{"compound": "Cs2CaThPo4", "space_group": "P2/m", "method": "ML-HSE06 hybrid DFT", "estimated energy band gap [eV]": 1.70}
{"compound": "RbLiBeTe2", "space_group": "#67", "method": "ML-HSE06 hybrid DFT", "estimated energy band gap [eV]": 3.04}
{"compound": "CrBiAuO4", "space_group": "Imma", "method": "ML-HSE06 hybrid DFT", "estimated energy band gap [eV]": 0.71}
{"compound": "CsLi2MgP3", "space_group": "#31", "method": "ML-GW (G₀W₀@r2SCAN)", "estimated energy band gap [eV]": 1.87}
{"compound": "HfTi2O6", "space_group": "#2", "method": "ML-G0W0 with spin-orbit coupling", "estimated energy band gap [eV]": 4.85}
{"compound": "BaCaTiO4", "space_group": "#11", "method": "ML-DD-r2SCANH", "estimated energy band gap [eV]": 7.11}
{"compound": "LiCoSeTe", "space_group": "#160", "method": "ML-DD-r2SCANH with spin-orbit coupling", "estimated energy band gap [eV]": 0.90}
{"compound": "CrF5", "space_group": "#15", "method": "ML-HSE06 hybrid DFT", "estimated energy band gap [eV]": 2.75}
{"compound": "Sr3IrIn3Si2", "space_group": "#189", "method": "ML-HSE06 hybrid DFT", "estimated energy band gap [eV]": 0.00}
{"compound": "AlO(NO3)", "space_group": "#14", "method": "ML-HSE06 hybrid DFT", "estimated energy band gap [eV]": 5.12}
{"compound": "Y9Sc2Al3S21", "space_group": "#146", "method": "ML-HSE06 hybrid DFT", "estimated energy band gap [eV]": 3.17}
{"compound": "Sb2P3N7", "space_group": "#15", "method": "ML-HSE06 hybrid DFT", "estimated energy band gap [eV]": 3.07}
{"compound": "BaV2SiO8", "space_group": "#147", "method": "ML-HSE06 hybrid DFT", "estimated energy band gap [eV]": 4.80}
{"compound": "SrCa2(AsO4)2", "space_group": "#31", "method": "ML-HSE06 hybrid DFT", "estimated energy band gap [eV]": 5.96}
{"compound": "Ba2CdWO6", "space_group": "P21/c", "method": "ML-DD-RSH-CAM with spin-orbit coupling", "estimated energy band gap [eV]": 5.71}
{"compound": "CdGe7Te8", "space_group": "#160", "method": "ML-HSE06 hybrid DFT", "estimated energy band gap [eV]": 0.77}
{"compound": "K2Sr2OSe2", "space_group": "#12", "method": "ML-HSE06 hybrid DFT", "estimated energy band gap [eV]": 3.32}
{"compound": "K3Sr3AlAs2P2", "space_group": "#186", "method": "ML-DD-r2SCANH with spin-orbit coupling", "estimated energy band gap [eV]": 1.86}
{"compound": "Mg4ScAlCrFeO10", "space_group": "#2", "method": "ML-HSE06 hybrid DFT", "estimated energy band gap [eV]": 3.31}
{"compound": "Ba2Zn7F18", "space_group": "#2", "method": "ML-DD-r2SCANH with spin-orbit coupling", "estimated energy band gap [eV]": 9.84}
{"compound": "C18H17BrO2S", "space_group": "#2", "method": "ML-HSE06 hybrid DFT", "estimated energy band gap [eV]": 4.01}
{"compound": "Tl4BaO3(O2)", "space_group": "#2", "method": "ML-HSE06 hybrid DFT", "estimated energy band gap [eV]": 1.89}
{"compound": "Cs3Na21Se8F8", "space_group": "P-62m", "method": "ML-HSE06 hybrid DFT", "estimated energy band gap [eV]": 2.96}
{"compound": "DyGeSb", "space_group": "Pnma", "method": "ML-HSE06 hybrid DFT", "remark": "4f levels left out", "estimated energy band gap [eV]": 0.00}